formula  symmetry  method  highest polar LO phonon frequency [cm^-1]
AcAlGe2O7  P21/c  ML-r2SCAN  908
K2O3  R-3  ML-r2SCAN  857
YZn3Cd3AgS14  R-3  ML-r2SCAN  427
V2O5  Pmmn  ML-r2SCAN  1130
Ca6BiFe(BO3)6  R-3  ML-r²SCAN+U and HSE06  1375
Sr4CaZn3Se8  Fddd  ML-r²SCAN+rVV10 and HSE06  258
PbTeO3  P21/m  ML-r2SCAN  746
monoclinic PrPO4  -  ML-r2SCAN  1187